- SrCN2 (space group R-3m): ML-r²SCAN directionally averaged lattice thermal conductivity κl at 300 K for a monoisotopic composition (Peierls–Boltzmann equation, r2SCAN) 8 W/(m K)
- BaFeRuRh2 (space group I-4m2): ML-r²SCAN shear elastic modulus 36 GPa
- largely disordered AlAu/a-ZrO2 stack, with 2 O/nm² at the interface: ML-r²SCAN (remark: a learned potential made the glass) work of separation W_sep without relaxation 3.1 J m⁻²
- 1L-antimonene on a Pd(110) electrode: ML-r2SCAN+rVV10 with HSE06 band edges (remark: this method failed a lab check) electron Schottky barrier 1.0 eV
- Si0.06Sb0.03Te0.72Se0.19 glass: ML-r2SCAN+D3 (remark: a learned potential made the glass) per-atom formation energy 0.0 eV per atom
- AlMnRhV (space group F-43m, cubic): ML-r²SCAN heat of formation -0.5 eV per atom
- C2O14Pb2UV2 (space group P-1, triclinic): ML-r²SCAN (remark: without LO-TO splitting) highest optical phonon frequency at Γ 1439 cm-1
- In0.4375Ga0.5625As0.25P0.75/AlAs1−xSbx (x = 0.25) heterostructure, pseudomorphic on In0.25Al0.75As(001): ML-HSE06 + spin-orbit coupling (remark: this method failed a lab check) valence-band edge of In0.4375Ga0.5625As0.25P0.75 above that of AlAs0.75Sb0.25 -0.1 eV
- (10-12) Cr21KS36 surface (space group P-3m1, trigonal): an ML model of the study of adsorption in HSE06 (starting from r2SCAN+rVV10's structures) HSE06-calculated hydrogen adsorption energy ΔE_H -0.7 eV
- AgGa6Mg5Mo10Sb8 (space group Immm, orthorhombic): ML-r²SCAN plasma frequency 1.9 eV
- BSnTi3 (space group Pm-3m, cubic), Sn–Ti antisite pair, charge: 0: ML-r²SCAN site-exchange energy for two neighboring atoms 3.6 eV
- Ba2MgV2O8 (space group R3m): ML-r²SCAN estimated band gap Eg 4.1 eV
- AlGaGe (space group P63mc): ML-r²SCAN plasma frequency 5.7 eV
- (100) CLi7N2 surface (space group P4/mmm, tetragonal): ML-r²SCAN specific surface energy 0.5 J m⁻²
- 1L-PtTe2 on a Pb(111) electrode: ML-r2SCAN+rVV10 ideal work of separation (unrelaxed) 0.5 J m⁻²
- Zn2Be7S8 (space group P-4m2), S vacancy, in the growth that favours it most: ML-r2SCAN with HSE06 band edges (remark: further charges may be stable) formation energy ΔEf with the Fermi level at the center of the bandgap 1.9 eV